Predictions of a model fitted to DFT for known or invented materials (not simulated directly):

Cs5K2Li3O12F18 (Pna21); ML-r2SCAN meta-GGA; average electron effective mass: 28 m₀
RbAgUTe3 (Cmcm); ML-r²SCAN+rVV10; average electron effective mass: 3.6 m₀
Pd2Ag5F12 (P1); ML-r2SCAN meta-GGA; average electron effective mass: 7.0 m₀
K2NbAl2AgF14 (Cc); ML-r2SCAN meta-GGA; average electron effective mass: 30 m₀
KBaY(BO3)2 (P21/m); ML-r2SCAN meta-GGA; average electron effective mass: 0.68 m₀
S13H14Cl2N2Zn (P21/m); ML-r²SCAN+rVV10; average electron effective mass: 3.3 m₀
LiMg2AlTeSe3 (Pmn21); ML-r²SCAN+rVV10; average electron effective mass: 0.270 m₀
C19H15BiO4S (P-1); ML-r²SCAN+rVV10; average electron effective mass: 5.4 m₀
RaMn3(CO3)4 (R32); ML-r²SCAN+U; average electron effective mass: 1.55 m₀
Sn8H12N2O6 (P21/c); ML-r²SCAN+rVV10; average electron effective mass: 0.72 m₀
Fr4RbNaCr2F12 (P21/c); ML-r²SCAN+U; average electron effective mass: 12.8 m₀
Cu2CoTaO6 (P21/m); ML-r²SCAN+U; average electron effective mass: 7.3 m₀
Rb3Cd2NiF9 (P-3m1); ML-r²SCAN+U; average electron effective mass: 0.50 m₀
LiAl2(OH)6Br (C2/c); ML-r²SCAN+rVV10; average electron effective mass: 0.47 m₀
YBi3Se3SO2 (P4/nmm); ML-r²SCAN+rVV10; average electron effective mass: 0.175 m₀
Ga4SiC4 (Pnma); ML-HSE06 with spin-orbit coupling where it matters, over all directions; average electron effective mass: 0.32 m₀
Cs7TeAsSe (P2/m); ML-r²SCAN+rVV10; average electron effective mass: 0.32 m₀
C8H6O5Zn (Pca21); ML-r²SCAN+rVV10; average electron effective mass: 5.6 m₀
BiHfSbO4S (P21/c); ML-r²SCAN+rVV10, without spin-orbit coupling, over all directions; average electron effective mass: 0.38 m₀
Sr3U2Fe3O12 (P-1); ML-r²SCAN+U; average electron effective mass: 11.2 m₀
K2FeCr4O14·2H2O (P-1); ML-r²SCAN+U; average electron effective mass: 9.6 m₀
MoTiV2O10 (P-4m2); ML-r²SCAN+rVV10; average electron effective mass: 1.21 m₀
CsLa4O6Cl (P6/mmm); ML-r²SCAN+rVV10; average electron effective mass: 0.87 m₀
La4YSc4Se3N7 (P-1); ML-r2SCAN meta-GGA; average electron effective mass: 0.63 m₀